Estimates for ideal, clean interfaces

Q: What does ML-predicted r2SCAN+rVV10 give for hexagonal close-packed Lu(10-11) with an orthorhombic PdSi(111) overlayer?
A: The work of separation is 3.9 J/m².

Task: estimate the ML-predicted r2SCAN+rVV10 result for Zn(0001) on top of rutile-type IrO2(110) (remark: this method has passed no lab check, and failed one on pairs that react).
Answer: work of separation 2.1 J/m²

Task: estimate the ML-predicted r2SCAN+rVV10 result for orthorhombic Pd3Te2(010) with a tetragonal W2B(001) overlayer.
Answer: work of separation 3.9 J/m²

Q: What does ML-predicted r2SCAN+rVV10 give for B3 AlSb(100) with a cubic Mg2Ge(110) overlayer?
A: The work of separation is 1.2 J/m².

Task: estimate the ML-predicted r2SCAN+rVV10 result for tetragonal VNi3(001) with a cubic Ir(110) overlayer.
Answer: work of separation 5.9 J/m²

Task: estimate the ML-predicted r2SCAN+rVV10 result for trigonal Tm2O2S(01-11) with a bcc Cr(100) overlayer (remark: this method failed a lab check: work of separation).
Answer: work of separation 1.9 J/m²

Q: What does ML-predicted r2SCAN+rVV10 give for Fd-3m YPt2(110) on Ibam V6Si5(011)?
A: The work of separation is 3.6 J/m².

Task: estimate the ML-predicted r2SCAN+rVV10 result for orthorhombic In4Te3(010) with a hexagonal NiAs(10-10) overlayer (remark: this method failed a lab check: work of separation).
Answer: work of separation 0.4 J/m²

Q: What does ML-predicted r2SCAN+rVV10 give for trigonal SrMg2As2(0001) with an orthorhombic Nb2C(100) overlayer (remark: this method failed a lab check: work of separation)?
A: The work of separation is 2.2 J/m².

Q: What does ML-predicted r2SCAN+rVV10 give for rhombohedral CaCN2(11-20) with a body-centered cubic Mo(100) overlayer (remark: this method failed a lab check: work of separation)?
A: The work of separation is 1.6 J/m².

Task: estimate the ML-predicted r2SCAN+rVV10 result for tetragonal MgF2(100) with a tetragonal NbAs(001) overlayer (remark: this method failed a lab check: work of separation).
Answer: work of separation 0.8 J/m²

Q: What does ML-predicted r2SCAN+rVV10 give for I4/mmm Ba2ZnN2(101) on P42/nmc ZrO2(100)?
A: The work of separation is 1 J/m².